Output of a DFT surrogate (not calculations).

At the ML-r2SCAN+rVV10 level, the (100) surface of GaAl4As5 (space group I-4) shows a surface energy γ of 1.04 J m-2.
According to ML-r²SCAN, Ca16Y7BiO28 (space group P21/c) has an incompressibility of 120 GPa.
At the ML-r²SCAN level, TiIr3 on AlGaAs2(001) shows an interface energy E_int of 0.80 J m-2.
At the ML-r²SCAN level, Cs2RbK3F6 (space group I4/mcm) shows an effective hole mass of 3.8 m_0.